{"compound": "SnSe (stannous selenide)", "space_group": "Cm", "method": "ML-DFT (r2SCAN)", "remark": "without LO-TO splitting", "ω_max(Γ) [cm⁻¹]": 172}
{"compound": "Na₂LiH₂SNO₄", "space_group": "Pccn", "method": "ML-DFT (r2SCAN)", "remark": "without LO-TO splitting", "ω_max(Γ) [cm⁻¹]": 3540}
{"compound": "Na2AgNbSe4", "space_group": "Fddd", "method": "ML-HSEsol", "remark": "without LO-TO splitting", "ω_max(Γ) [cm⁻¹]": 322}
{"compound": "Cs₂CoPO₄", "space_group": "Cmc2₁", "method": "ML-r²SCAN+U", "remark": "without LO-TO splitting", "ω_max(Γ) [cm⁻¹]": 1062}